# Properties predicted by machine learning for real and hypothetical materials (not calculations)

ML-DFT (r2SCAN) run on Rb2K2Sb2O5 (Cm, #8) finished: m_e* = 1.52 m0
ML-r2SCAN+rVV10 run on silicon aluminum oxynitride glass (Al/(Si+Al) = 0.42, N/(N+O) = 0.1) (remark: a learned potential made the glass) finished: density = 2.63 g/cc
ML-DFT (r2SCAN) run on Ca2Pd3AgGe4 (P-4m2, #115) finished: intraband plasma frequency = 5.21 eV
ML-DFT (r2SCAN) run on Pd2Pt (Pnma, #62) finished: room-temperature resistivity = 13.4 μΩ·cm
ML-r2SCAN+rVV10 run on P63/mmc beryllium (10-11)/Pna21 BiAlO3 (100) interface, fit 3 (remark: this method failed a lab check) finished: work of separation per unit area = 2.17 J m⁻²
ML-hybrid DFT (HSE06) run on MgCdS2 (R3m), (0001) surface, from the bulk band edges finished: E_vac − E_VBM = 6.52 eV
ML-DFT (r2SCAN) run on InAlP2 (110) contacted by zirconium trialuminide finished: γ_int = 0.90 J m⁻²
ML-DFT (r2SCAN) run on Al5In15Pt3Rh16Au (I4/mmm, #139) finished: bulk modulus B_0 = 169 GPa
ML-PBE0 run on NaScPt2O6 (R3, #146) (remark: without LO-TO splitting) finished: highest Γ-point phonon frequency = 677 1/cm
ML-r2SCAN on a learned potential's paths run on Nb3Ag9Te4S8 (F-43m), Ag migration by the interstitial mechanism, charge: 1, path: the easiest finished: migration energy = 0.22 eV
ML-DD-RSH-CAM with spin-orbit coupling run on CaSiP2 (I-42d, #122) finished: estimated bandgap = 1.93 eV
ML-r2SCAN+rVV10 run on P21/c TaON(100) on C2/c SrSiO3(10-1) (remark: this method failed a lab check) finished: work of separation per unit area = 1.06 J m⁻²
ML-r2SCAN+U run on CoTiTeO6 (P-31c) finished: valence-band hole effective mass = 6.0 m0
ML-r2SCAN+rVV10 run on I4/mmm indium (101)/Fm-3m copper (100) interface (remark: this method failed a lab check) finished: work of separation per unit area = 2.20 J m⁻²
ML-DFT (r2SCAN) run on Na3AsO3S (11-20) surface (R3c, #161) finished: E_vac − E_VBM = 4.80 eV
ML-RPBE run on Ni3SiS4 (110) surface (I-42m, #121) finished: adsorption energy of atomic hydrogen at the GGA-RPBE level = -0.14 eV
ML-HSE06 + SOC run on In0.5Ga0.5As0.9375Sb0.0625/In0.25Al0.75As on In0.375Al0.625As(001) (remark: this method failed a lab check) finished: hole barrier from In0.5Ga0.5As0.9375Sb0.0625 into In0.25Al0.75As = 0.51 eV
ML-DFT (r2SCAN) run on MnNiRhIn (F-43m, #216) finished: estimated bandgap = 0.00 eV
ML-DFT (r2SCAN) run on Zn2InCu9Ag4S10 (Pc, #7) finished: electronic part of the relative permittivity (ε_el) = 9.8
ML-r2SCAN+rVV10 run on P6/mmm zirconium diboride (0001)/Ama2 Sr2SnS4 (100) interface, fit 2 (remark: this method failed a lab check) finished: work of separation per unit area = 2.64 J m⁻²
ML-hybrid DFT (HSE06) run on NbO(AsO4) (Cm) finished: electronic part of the relative permittivity (ε_el) = 3.68
ML-r2SCAN+rVV10 run on I-42m Cu2ZnSiTe4(001) on Fd-3m ZnGa2O4(110) (remark: this method failed a lab check) finished: work of separation per unit area = 0.70 J m⁻²
ML-DFT (r2SCAN) run on Ca2VN3 (Cmc21, #36) finished: electronic part of the relative permittivity (ε_el) = 5.85
ML-r2SCAN+rVV10 run on Cs2TlCl5 (Pnma, #62), temperature: 300 finished: average lattice thermal conductivity κ_L at 300 K without isotope scattering (Boltzmann transport equation, r2SCAN) = 0.38 W/(m·K)